A fitted model's guesses for possibly hypothetical materials (not first-principles results).

ML-r2SCAN+rVV10 with HSE06 band edges gives an Ir(100) contact on Li2ZrF6(10-10) (remark: this method failed a lab check) a barrier height ΦBn of 3.3 eV.

ML-r2SCAN+rVV10 with HSE06 band edges gives an Au(100) contact on TaON(111) (remark: this method failed a lab check) a barrier height ΦBn of 0.6 eV.

ML-r2SCAN+rVV10 with HSE06 band edges predicts that a Sc2C(01-11) contact on GeS(100) (remark: this method failed a lab check) has a barrier height ΦBn of 0.5 eV.

ML-r2SCAN+rVV10 with HSE06 band edges predicts that an Al(111) contact on Mg2NF(001) (remark: this method failed a lab check) has a barrier height ΦBn of 1.2 eV.

ML-r2SCAN+rVV10 with HSE06 band edges gives a ZrW2(111) contact on rhombohedral SrZrO3(11-20) (remark: this method failed a lab check) a barrier height ΦBn of 0.9 eV.

ML-r2SCAN+rVV10 with HSE06 band edges predicts that an Ag(111) contact on CoAl2O4(110) (remark: this method failed a lab check) has a barrier height ΦBn of 2.6 eV.

ML-r2SCAN+rVV10 with HSE06 band edges gives I41md NbP(001) on P-4m2 Ga2AsP(001) [zincblende (100)] (remark: this method failed a lab check) a barrier height ΦBn of 1.2 eV.

ML-r2SCAN+rVV10 with HSE06 band edges gives a LiZn(111) contact on ThNiSn(110) (remark: this method failed a lab check) a barrier height ΦBn of 0.0 eV.

ML-r2SCAN+rVV10 with HSE06 band edges predicts that I41/amd Sn(110) on R-3m Sb2Te3(0001) (remark: this method failed a lab check) has a barrier height ΦBn of -0.1 eV.

ML-r2SCAN+rVV10 with HSE06 band edges gives P213 PdGa(100) on P4mm PbTiO3(100) (remark: this method failed a lab check) a barrier height ΦBn of 0.6 eV.

ML-r2SCAN+rVV10 with HSE06 band edges gives Pmmn Ag3Sn(001) on C2/c Bi2Ti4O11(100) (remark: this method failed a lab check) a barrier height ΦBn of 0.5 eV.

ML-r2SCAN+rVV10 with HSE06 band edges predicts that a Co2Si(101) contact on CaTiSiO5(100) (remark: this method failed a lab check) has a barrier height ΦBn of 0.6 eV.

ML-r2SCAN+rVV10 with HSE06 band edges predicts that P4/mmm TiAl(001) on Pnnm CaCl2(110) (remark: this method failed a lab check) has a barrier height ΦBn of 2.0 eV.

ML-r2SCAN+rVV10 with HSE06 band edges predicts that P-3m1 Ta2C(0001) on Fm-3m LiCl(100) (remark: this method failed a lab check) has a barrier height ΦBn of 3.0 eV.

ML-r2SCAN+rVV10 with HSE06 band edges predicts that a TiN(100) contact on YScO3(110) (remark: this method failed a lab check) has a barrier height ΦBn of 2.3 eV.

ML-r2SCAN+rVV10 with HSE06 band edges predicts that a Mo2C(010) contact on Bi12GeO20(100) (remark: this method failed a lab check) has a barrier height ΦBn of 0.9 eV.

ML-r2SCAN+rVV10 with HSE06 band edges gives P4/nmm ZrS(001) on Fd-3m La2Zr2O7(110) (remark: this method failed a lab check) a barrier height ΦBn of 1.4 eV.

ML-r2SCAN+rVV10 with HSE06 band edges predicts that a Ta4AlC3(0001) contact on K2Te(111) (remark: this method failed a lab check) has a barrier height ΦBn of 0.1 eV.

ML-r2SCAN+rVV10 with HSE06 band edges gives a hexagonal NbN(10-11) contact on GaS(0001) (remark: this method failed a lab check) a barrier height ΦBn of 0.8 eV.

ML-r2SCAN+rVV10 with HSE06 band edges predicts that a LaMg3(110) contact on cubic perovskite GdAlO3(110) (remark: this method failed a lab check; 4f levels left out) has a barrier height ΦBn of 1.0 eV.

ML-r2SCAN+rVV10 with HSE06 band edges gives a V(100) contact on MgAl2O4(110) (remark: this method failed a lab check) a barrier height ΦBn of 2.6 eV.

ML-r2SCAN+rVV10 with HSE06 band edges gives a TaSb2(001) contact on La2SiO5(100) (remark: this method failed a lab check) a barrier height ΦBn of 1.8 eV.

ML-r2SCAN+rVV10 with HSE06 band edges predicts that an Au(110) contact on Sr2NI(10-14) (remark: this method failed a lab check) has a barrier height ΦBn of 1.6 eV.

ML-r2SCAN+rVV10 with HSE06 band edges predicts that a Ta2C(10-10) contact on MgSiN2(120) (remark: this method failed a lab check) has a barrier height ΦBn of 2.7 eV.

ML-r2SCAN+rVV10 with HSE06 band edges predicts that a Sm(0001) contact on CaO(100) (remark: this method failed a lab check; 4f levels left out) has a barrier height ΦBn of 0.9 eV.

ML-r2SCAN+rVV10 with HSE06 band edges gives a BiTi8O7(010) contact on PbO(100) (remark: this method failed a lab check) a barrier height ΦBn of 0.3 eV.

ML-r2SCAN+rVV10 with HSE06 band edges gives a Ta5N6(10-10) contact on CaCO3(10-11) (remark: this method failed a lab check) a barrier height ΦBn of 2.5 eV.

ML-r2SCAN+rVV10 with HSE06 band edges predicts that P4/mmm FePt(100) on Pbcn CaB2O4(001) (remark: this method failed a lab check) has a barrier height ΦBn of 2.7 eV.

ML-r2SCAN+rVV10 with HSE06 band edges predicts that Fm-3m PrH2(110) on R-3m Sb2Te3(0001) (remark: this method failed a lab check; 4f levels left out) has a barrier height ΦBn of -0.3 eV.

ML-r2SCAN+rVV10 with HSE06 band edges gives I41md TaAs(001) on Pnna SnWO4(010) (remark: this method failed a lab check) a barrier height ΦBn of 0.1 eV.

ML-r2SCAN+rVV10 with HSE06 band edges predicts that a NiS(02-21) contact on SrHfO3(001) (remark: this method failed a lab check) has a barrier height ΦBn of 2.8 eV.

ML-r2SCAN+rVV10 with HSE06 band edges predicts that a CoGa(110) contact on rhombohedral CuAlO2(01-12) (remark: this method failed a lab check) has a barrier height ΦBn of 1.7 eV.